Machine-learning estimates, not calculations

germanium (Ge), defect pair of an interstitial vanadium atom and an interstitial Fe atom by ML-predicted HSE (remark: shallow levels aren't counted) → (2+/+) CTL above the VBM 0.19 eV
bixbyite In2O3 (Ia-3), I on O's site next to S on O's site by ML-estimated HSE → association energy ((I_O–S_O)^7+ from I_O^+ + S_O^6+, isolated defects minus complex) -1.35 eV
2H-molybdenum(IV) sulfide (P63/mmc, hexagonal), Te–Se complex (Te_S–Se_S) by ML-HSE → association energy (E_F at midgap, isolated defects minus complex) -0.11 eV
alpha-aluminium oxide, Nb–N complex (Nb_Al–N_O) by ML-HSE (remark: shallow levels aren't counted) → (0/-) CTL above the VBM 6 eV
ZnTe (F-43m), Ti on Zn's site next to interstitial Cr by ML-HSE → association energy (E_F at midgap, isolated defects minus complex) 0.36 eV
gallium(III) nitride (GaN), Sc–Na complex (Sc_Ga–Na_Ga) by estimated HSE → association energy (E_F at midgap, isolated defects minus complex) 0.02 eV
rutile titania (P42/mnm, tetragonal), H–Re complex (H_i–Re_Ti) by ML-HSE → association energy ((Re_Ti–H_i)^3+ from Re_Ti^2+ + H_i^+, isolated defects minus complex) -0.01 eV
quartz (silicon dioxide) (P3221, trigonal), Be–Na complex (Be_i–Na_Si) by surrogate HSE → association energy ((Na_Si–Be_i)^0 from Na_Si^2- + Be_i^2+, isolated defects minus complex) 4.54 eV
aluminium nitride (AlN), Cl–Br complex (Cl_N–Br_N) by ML-estimated HSE → association energy ((Br_N–Cl_N)^0 from Br_N^0 + Cl_N^0, isolated defects minus complex) 0.44 eV
carbon (C) (Fd-3m, cubic), Zn–Mg complex (Zn_C–Mg_C) by ML-predicted HSE → association energy ((Mg_C–Zn_C)^0 from Mg_C^0 + Zn_C^0, isolated defects minus complex) 6.73 eV
monoclinic ZrO2 (P21/c), La on Zr's site next to interstitial Fe by ML-HSE (remark: shallow levels aren't counted) → (3+/2+) CTL above the VBM 0.35 eV
β-trisilicon tetranitride, O–In complex (O_i–In_Si) by estimated HSE → association energy (E_F at the VBM, isolated defects minus complex) 0.77 eV
elemental silicon (Si), Mn–P complex (Mn_i–P_Si) by ML-predicted HSE (remark: shallow levels aren't counted) → (2+/+) CTL below the CBM 0.6 eV
4H-carborundum, Li–Pd complex (Li_i–Pd_Si) by ML-estimated HSE → association energy ((Pd_Si–Li_i)^0 from Pd_Si^- + Li_i^+, isolated defects minus complex) 1.04 eV
monoclinic HfO2 (P21/c), Re on Hf's site next to interstitial Cr by ML-predicted HSE (remark: shallow levels aren't counted) → (3+/2+) CTL above the VBM 2.56 eV
CaF2 (Fm-3m), Si on Ca's site next to Zr on Ca's site by surrogate HSE (remark: shallow levels aren't counted) → (2-/3-) CTL above the VBM 9.36 eV
zircon-type hafnium orthosilicate, diffusion of interstitial As, 1+ charge state by ML-estimated r²SCAN → migration barrier 0.5 eV
indium gallium zinc oxide (InGaZnO4) (P2/m, monoclinic), Hf–Al complex (Hf_In–Al_Zn), ordered alloy phase by ML-HSE → association energy (neutral pair from neutral constituents, isolated defects minus complex) -0.19 eV
rhombohedral lanthanum aluminum oxide (R-3c, rhombohedral), W–Cl complex (W_La–Cl_O) by ML-predicted HSE (remark: shallow levels aren't counted) → (2+/+) CTL below the CBM 1.49 eV
ordered Hf0.5Zr0.5O2 (Pc, monoclinic), K–H complex (K_i–H_i), ordered alloy phase by surrogate HSE (remark: shallow levels aren't counted) → (2+/0) CTL above the VBM 3.75 eV
alpha-quartz germanium oxide, Cu–C complex (Cu_i–C_Ge) by surrogate HSE → association energy ((C_Ge–Cu_i)^+ from C_Ge^0 + Cu_i^+, isolated defects minus complex) 0.64 eV
gallium(III) phosphide (GaP), Cl–As complex (Cl_i–As_Ga) by estimated HSE (remark: shallow levels aren't counted) → (+/0) CTL below the CBM 0.88 eV
2H-tungsten(IV) selenide, H–Ga complex (H_i–Ga_W) by ML-estimated HSE → association energy (neutral pair from neutral constituents, isolated defects minus complex) 1.7 eV
zinc(II) oxide (ZnO), Cl–S complex (Cl_i–S_O) by ML-HSE → association energy ((S_O–Cl_i)^+ from S_O^0 + Cl_i^+, isolated defects minus complex) 0.07 eV